Ca2Ba3Si2N6 (C2/c), Pm-on-Ca substitution by ML-HSE06 hybrid DFT (remark: further charges may be stable; 4f levels left out) -> (1+/0) level relative to the valence band maximum 2.49 eV
In2SiTe (I-42d), Si self-interstitial by ML-r2SCAN+rVV10 with HSE06 band edges (remark: further charges may be stable) -> (1+/0) level relative to the valence band maximum 0.65 eV
Al2C2N2 (P-4m2), vacancy on the N sublattice by ML-HSE06 hybrid DFT (remark: further charges may be stable) -> (1+/0) level relative to the valence band maximum 2.52 eV
Rh5Sr6O15 (R32), vacancy on the Rh sublattice by ML-HSE06 hybrid DFT (remark: further charges may be stable) -> (1+/0) level relative to the valence band maximum 0.32 eV